formula & symmetry & system & method & remark & result \\
\hline
aluminum phosphide (100) covered by Ca4Sb2O(001), fit 2 & - & - & ML-r2SCAN+rVV10 & this method failed a lab check & work of separation per unit area 1.0 J/m^2 \\
CuZn(110) on ZnTiO3(0001) (ilmenite structure) & - & - & ML-r2SCAN+rVV10 & this method failed a lab check & interface separation energy 1.1 J/m^2 \\
LaPuN3 & P-1 & N on Pu's site, in the growth that favours it most & ML-r2SCAN with HSE06 band edges & further charges may be stable & formation energy with the Fermi level at midgap 4.5 eV \\
ZrBe(100) surface & Pm-3m & - & ML-r²SCAN & - & ΔE_Cl* (r2SCAN) -3.0 eV \\
Tl2AgVBr6 & C2/m & - & ML-r2SCAN+U+rVV10 & - & hole eff. mass 2.9 m0 \\
Pnna GeAsSe(001) on Pna21 MgSiN2(100), fit 2 & - & - & ML-r2SCAN+rVV10 & this method failed a lab check & work of separation per unit area 0.6 J/m^2 \\
ZnMnCo2C & P4/mmm & - & ML-r²SCAN & - & predicted band gap 0.0 eV \\
Au5Al2Sn2 & P-1 & - & ML-r²SCAN & - & intraband plasma frequency 5.4 eV \\
silicon/ZnxMg1−xSe (x = 0.4375) interface (substrate: Si(001)) & - & - & ML-HSE06+SOC & this method failed a lab check & valence band offset of the first layer with respect to the second layer 1.0 eV \\
Al0.61Mg0.18La0.12Si0.09O1.455 glass & - & - & an ML model of a learned potential & - & specific mass 3.4 g/cc \\
Al3Pd/amorphous alumina interface, with 7 interfacial O atoms per nm² & - & - & ML-r²SCAN & a learned potential made the glass; this method failed a lab check & effective workfunction Φ_eff 3.6 eV \\
rhombohedral alumina(01-12) covered by zinc telluride (110) & - & - & ML-r2SCAN+rVV10 & this method failed a lab check & work of separation per unit area 0.4 J/m^2 \\
CsKSe3 & Cmc21 & - & ML-r2SCAN+rVV10 & - & ΔEf -1.0 eV per atom \\
Hg solute in Ir at 500 K & - & - & ML-r²SCAN & - & intergranular segregation free energy -1.0 eV \\
TiTcGa & P4/mmm & neutral Tc vacancy defect, Tc-rich & ML-r²SCAN & - & defect formation energy 1.9 eV \\
La2O2(SO4) & C2/c & (110) surface plane & ML-r²SCAN & - & VBM depth below vacuum 6.2 eV \\